Machine-learning estimates for real and hypothetical materials.

When orthorhombic Ca1 F8 Y2 (space group Fmm2) is calculated with ML-r2SCAN shifted to the HSE06 gap, the estimated absorption edge offset above E$_{g}$ is 0.229 eV.

When tetragonal As4 H6 Li1 N3 (space group I$\bar{4}$2d) is calculated with ML-r2SCAN+rVV10 shifted to the HSE06 gap, the estimated absorption edge offset above E$_{g}$ is 0.192 eV.

When HfSnF6 (space group Fm-3m) is calculated with ML-r2SCAN shifted to the HSE06 gap, the estimated absorption edge offset above E$_{g}$ is 0.119 eV.

When CdCoF4 (space group I-42m) is calculated with ML-r2SCAN+U shifted to the HSE06 gap, the estimated absorption edge offset above E$_{g}$ is 1.389 eV.

We ran ML-r2SCAN shifted to the HSE06 gap on triclinic K2 O7 Se2 (space group P$\bar{1}$) and found that its estimated absorption edge offset above E$_{g}$ is 0.540 eV.

We ran ML-r2SCAN shifted to the HSE06 gap on orthorhombic As4 Ga1 Li3 Rb6 (space group Pnma) and found that its estimated absorption edge offset above E$_{g}$ is 0.197 eV.

We ran ML-r2SCAN shifted to the HSE06 gap on orthorhombic Ca2 Co1 O3 (space group Cmc2$_{1}$) and found that its estimated absorption edge offset above E$_{g}$ is 0.123 eV.

We ran ML-r2SCAN+U shifted to the HSE06 gap on RaTi2(P2O7)2 (space group C2/c) and found that its estimated absorption edge offset above E$_{g}$ is 0.167 eV.

When orthorhombic O12 Pr4 Ti3 (space group Cmm2) is calculated with ML-r2SCAN shifted to the HSE06 gap (remark: 4f levels left out), the estimated absorption edge offset above E$_{g}$ is 0.201 eV.

We ran ML-r2SCAN+rVV10 shifted to the HSE06 gap on triclinic Ag3 As2 K8 Li1 Sb2 (space group P$\bar{1}$) and found that its estimated absorption edge offset above E$_{g}$ is 0.353 eV.

We ran ML-r2SCAN shifted to the HSE06 gap on monoclinic B5 H1 O10 Sr2 (space group P2$_{1}$/c) and found that its estimated absorption edge offset above E$_{g}$ is 0.514 eV.

We ran ML-r2SCAN+rVV10 shifted to the HSE06 gap on orthorhombic Te3 Y2 (space group Fddd) and found that its estimated absorption edge offset above E$_{g}$ is 0.954 eV.

When monoclinic Ag1 Br1 F6 (space group P2$_{1}$) is calculated with ML-r2SCAN+rVV10 shifted to the HSE06 gap, the estimated absorption edge offset above E$_{g}$ is 0.112 eV.

When monoclinic Br2 I1 P1 (space group C2/m) is calculated with ML-r2SCAN shifted to the HSE06 gap+SOC, the estimated absorption edge offset above E$_{g}$ is 0.190 eV.

When CsNd2InTe5 (space group P21/m) is calculated with ML-r2SCAN shifted to the HSE06 gap+SOC (remark: 4f levels left out), the estimated absorption edge offset above E$_{g}$ is 0.244 eV.

We ran ML-r2SCAN+rVV10 shifted to the HSE06 gap on C11H11N3O3 (space group P21) and found that its estimated absorption edge offset above E$_{g}$ is 0.039 eV.